ML-hybrid DFT (HSE06) gives Mg3MnCl8 [R-3m] an estimated least direct gap of 5.6 eV.
ML-r²SCAN+rVV10 gives monoclinic C10H10Cl2As2 [#15] an estimated least direct gap of 3.2 eV.
ML-DFT (r2SCAN) predicts that triclinic B2H2In2O18P4Rb2 [#2] has an estimated least direct gap of 5.2 eV.
ML-hybrid DFT (HSE06) gives Ag2HfTe3 [Cc] an estimated least direct gap of 1.3 eV.
ML-hybrid DFT (HSE06) predicts that GaAlSnTe [Fddd] has an estimated least direct gap of 0.9 eV.
ML-hybrid DFT (HSE06) predicts that Sr3AlN3 [Cmcm] has an estimated least direct gap of 1.4 eV.
ML-hybrid DFT (HSE06) gives CrGa6O12 [P2] an estimated least direct gap of 2.4 eV.
ML-hybrid DFT (HSE06) predicts that Mg3AsN [R-3c] has an estimated least direct gap of 2.2 eV.